Surrogate-model predictions

We ran ML-estimated r2SCAN+rVV10 on Fm-3m Cs2TeBr6(100) with a Pm-3m LaZn(110) overlayer (remark: this method failed a lab check: work of separation) and found that its interface separation energy is 0.39 J m⁻². We ran ML-estimated r2SCAN+rVV10 on Fm-3m HfB12(111) with a P3121 IrGe4(0001) overlayer and found that its interface separation energy is 2.78 J m⁻². When Hf(0001) in contact with ZnGa2O4(001) is calculated with ML-estimated r2SCAN+rVV10 (remark: this method failed a lab check: a work of adhesion's change between two substrates), the work of interfacial separation per unit area is 3.17 J m⁻². When I-42d AgInSe2(101) with an Ibam V6Si5(011) overlayer is calculated with ML-estimated r2SCAN+rVV10 (remark: this method failed a lab check: work of separation), the interface separation energy is 1.8 J m⁻². We ran ML-estimated r2SCAN+rVV10 on Sb(0001) in contact with Ta2O5(111) (remark: this method failed a lab check: a work of adhesion's change between two substrates) and found that its work of interfacial separation per unit area is 0.29 J m⁻². We ran ML-estimated r2SCAN+rVV10 on I4/mmm K2MgH4(001) with a Pbcn FeAl3Si2(110) overlayer (remark: this method failed a lab check: work of separation) and found that its interface separation energy is 0.68 J m⁻². We ran ML-estimated r2SCAN+rVV10 on Pm-3m TlBr(110) with a Pm-3m LaPb3(110) overlayer (remark: this method failed a lab check: work of separation) and found that its interface separation energy is 0.86 J m⁻². We ran ML-estimated r2SCAN+rVV10 on R-3m SnSb2Te4(0001) with an Ibam V6Si5(110) overlayer (remark: this method failed a lab check: work of separation) and found that its interface separation energy is 1.74 J m⁻². When Cmcm Sr2Ta2O7(010) with a F-43m InP(110) overlayer is calculated with ML-estimated r2SCAN+rVV10, the interface separation energy is 0.8 J m⁻². When Fm-3m Li2Se(110) with a P4/mmm Ba2Nb5O9(001) overlayer is calculated with ML-estimated r2SCAN+rVV10 (remark: this method failed a lab check: work of separation), the interface separation energy is 0.76 J m⁻². We ran ML-estimated r2SCAN+rVV10 on P-3m1 HfTe2(0001) on P-3m1 Ag2BaS2(10-11) (remark: this method failed a lab check: work of separation) and found that its interface separation energy is 0.41 J m⁻². When Pbcn CaNb2O6(100) with a Pm-3m LaB6(111) overlayer is calculated with ML-estimated r2SCAN+rVV10 (remark: this method failed a lab check: work of separation), the interface separation energy is 0.91 J m⁻².